Estimates, from a fitted model

Columns: ML-estimated dielectric constant; ML-estimated Debye characteristic temperature [kelvins]; ML-estimated bulk modulus K [GPa]; ML-estimated volume per atom [Å³]; ML-estimated T_m [K]
Co0.21Zn0.79Fe2O4: 15.8 530 180 10.64 1691
Eu2Ge2O7: 11.7 390 123 13.47 1757
Mn7SbO12: 15.9 500 164 10.55 1624
Fe2LuS4 [R-3m, rhombohedral]: 16.8 270 66 20.2 1549
GaTaRuO6: 24.2 500 216 10.82 1663
Ba2Ce0.018Nb0.7O6.04Ta0.3Tb: 39.4 410 144 15.23 2567
Sr2O3: 12.1 390 87 15.43 1742
SrSnGe3O9: 8.7 420 104 14.20 1700
Ca5Sb4O15: 15.6 560 156 12.36 2015
Fe3Li2Ge4O12: 9.5 480 112 11.17 1420
Sr5Nb2Sb2O15: 24.8 460 132 13.43 2034
Ba0.42Sr0.58TiO3 [Pm-3m, cubic]: 576 500 163 12.27 2133
Na2Se2O5: 7.1 310 29.6 14.64 751
Nb2Ta2Ca5O15: 34.0 490 136 12.56 2128
GdK3Te3O12: 9.8 350 76 15.24 1352
Al0.9In0.1N: 9.7 820 193 10.90 2378
RuSe2O6: 10.2 270 28.7 13.96 794
YbSr2NaTe2O8: 13.0 320 59 15.69 1467
Ba2DyNbCe0.018S0.1O5.94: 41.8 430 145 15.20 2560
CaLuAlBi2O7: 33.3 340 97 13.81 1552
AgTa0.43Nb0.57O3: 400 370 153 12.19 1584
HgTlSe2O6: 13.0 180 31.5 16.56 722
Pb3CaSn2O6: 18.5 210 31.2 18.63 1138
Nd0.8Pr0.2TiTaO6: 42.9 440 145 12.80 2021